# Neural-network predictions for materials that may not exist

ML-DFT-HSE06 run on In2Ga5S6N3 (space group P21/m) finished: electronic permittivity = 5.34
ML-HSE06, on the structure from r2SCAN run on SrSc3GaAl2O10 (space group C2/c, #15) finished: electronic permittivity in HSE06 = 3.45